Estimates, from a fitted model

# ML-estimated cell parameter c [Angstrom]; ML-estimated volume modulus [GPa]; ML-estimated melting temperature [K]
Br12Pd2Zr (R-3c): 14.51 12 546
tetragonal Nd$_{0.85}$Pr$_{0.15}$Al$_{1.13}$Ge$_{0.88}$ (I4$_{1}$md, tetragonal): 17.59 80 1641
hexagonal RbCuBr$_{3}$ (P6$_{3}$/mmc, hexagonal): 8.86 15 713
tetragonal YNb$_{2}$Ge$_{2}$ (I4/mmm, tetragonal): 11.00 120 2163
tetragonal Gd$_{2}$BeMo$_{2}$Rh$_{5}$ (P4/mbm, tetragonal): 5.55 170 1710
tetragonal Ba$_{2}$MnO$_{2}$Ag$_{2}$Se$_{2}$ (I4/mmm, tetragonal): 18.65 60 1468
hexagonal NaNdO$_{2}$ (P6$_{3}$/mmc, hexagonal): 11.70 80 2065
Sr2CaSb2 (P-3m1): 7.40 32 1532
tetragonal CrGeNb (I4/mmm, tetragonal): 5.73 170 1858
tetragonal NbRhPb$_{5}$ (P4/mmm, tetragonal): 6.50 58 885
tetragonal Sc$_{2}$ZrIr$_{5}$Si$_{2}$ (P4/mbm, tetragonal): 3.629 230 2246
hexagonal Cs$_{3}$Ga$_{2}$Cl$_{9}$ (P6$_{3}$cm, hexagonal): 11.81 11 631
hexagonal Eu$_{7}$Ir$_{3}$ (P6$_{3}$mc, hexagonal): 6.57 36 1183
Ba3GaN3 (P4/mmm): 7.27 50 1238
SmCe2Si2 (P4/nmm, no. 129): 9.32 60 1755
hexagonal Sb$_{0.02}$Ce$_{0.98}$ (P6$_{3}$/mmc, hexagonal): 8.83 21 822
tetragonal SrCo$_{1.75}$Ni$_{0.25}$As$_{2}$ (I4/mmm, tetragonal): 11.94 66 1362
tetragonal LaAg$_{0.37}$Au$_{0.63}$Sb$_{2}$ (P4/nmm, tetragonal): 11.79 74 1393
CaC2N2O2 (R3c): 12.44 59 1021
tetragonal Ti$_{0.75}$Cu$_{0.25}$O$_{2}$ (P4$_{2}$/mnm, tetragonal): 7.03 190 1642
tetragonal LiY$_{0.17}$Bi$_{0.83}$F$_{4}$ (I4$_{1}$/a, tetragonal): 12.15 60 901
chalcopyrite MgGeP$_{2}$: 10.45 71 1321
trigonal Gd$_{2}$CS$_{2}$N$_{2}$ (P-3m1, trigonal): 9.28 77 1631
hexagonal Cu$_{2}$Sn (P6$_{3}$/mmc, hexagonal): 5.89 100 932
hexagonal ZrAlAu (P-62c, hexagonal): 5.91 140 1718
hexagonal Nd$_{2}$Ti$_{2}$AlC$_{3}$ (P6$_{3}$/mmc, hexagonal): 16.12 120 2075
tetragonal SeIn$_{5}$ (P-42$_{1}$m, tetragonal): 10.53 37 541
tetragonal YbSr$_{2}$Ge$_{2}$ (I4/mmm, tetragonal): 11.07 45 1526
tetragonal K$_{6}$PbO$_{5}$ (I4mm, tetragonal): 9.80 39 1060
tetragonal CsGeO$_{2}$ (P4/mmm, tetragonal): 8.41 40 1130
hexagonal Ba$_{3}$ScP$_{2}$O$_{9}$ (P6$_{3}$/mmc, hexagonal): 11.03 100 2001
Cd2Co (P63/mmc): 5.78 79 937